Machine-learning estimates, not calculations

Within estimated HSE06, the nearest-neighbour configuration of N on the O sublattice and the Li-on-Al substitution in α-Al2O3 in R-3c (remark: shallow levels aren't counted) is found to have a position of the -2/-3 level above the VBM of 4.47 eV.
Within surrogate r2SCAN, Sb on interstitial sites in charge state +3 in ZrSiO4 in I41/amd (zircon-type) is found to have an energy barrier for diffusion (excluding formation) of 1.41 eV.
Sc hopping via vacancies in SiC in F-43m (3C, on Si's site, paired with a vacancy of Si, charge +3) was studied in estimated r2SCAN, where its diffusion barrier equals 5.23 eV.
Within ML-estimated HSE06, C on O's site next to F on O's site in hafnon (HfSiO4) (remark: shallow levels aren't counted) is found to have a location of ε(+5/+4) above the valence band edge of 1.84 eV.
Within ML-HSE06, Lu on the Hf sublattice immediately neighbouring Be occupying one Hf site in monoclinic HfO2 in P21/c is found to have a stabilization energy of the pair in Be_Hf(+1) + Lu_Hf(0) → Be_Hf–Lu_Hf(+1) of 1.22 eV.
Within ML-HSE06, Fe at an interstitial site directly beside an interstitial F atom in alpha-GaN (remark: shallow levels aren't counted) is found to have a thermodynamic charge transition level (0/-1) from the valence band of 3.17 eV.
Interstitial K adjacent to one F atom in an interstitial position in hexagonal BN was studied in ML-HSE06, where its binding energy for E_F pinned at the conduction band's bottom equals 1.16 eV.
Ba interstitial carrying total charge +2 in β-Ga2O3 was studied in surrogate r2SCAN, where its activation energy for migration equals 1.16 eV.